ML-r2SCAN+rVV10 predicts that InBeTlCl₄ (space group P2₁/m) has an effective mass (holes) of 1.21 m_0. ML-r2SCAN+rVV10 predicts that ZnMgS₂ (space group Cm) has an effective mass (holes) of 1.15 m_0. ML-r2SCAN+rVV10 gives BaPb2O2Br2 (space group C2/m) an effective mass (holes) of 2.58 m_0. ML-r2SCAN gives BiCSbO₆ (space group P312) an effective mass (holes) of 0.73 m_0. ML-r2SCAN gives InSbO4 (space group P-1) an effective mass (holes) of 5.3 m_0. ML-r2SCAN+rVV10 predicts that PuCeRb₂S₄ (space group P2/m) has an effective mass (holes) of 8.0 m_0. ML-r2SCAN, averaged at 300 K, over all directions predicts that Cu₂B₂Se₃S (space group C2) has an average hole effective mass of 0.58 m_0. ML-r2SCAN+rVV10 predicts that PuCa₂Na₃Te₆ (space group R3c) has an effective mass (holes) of 1.71 m_0.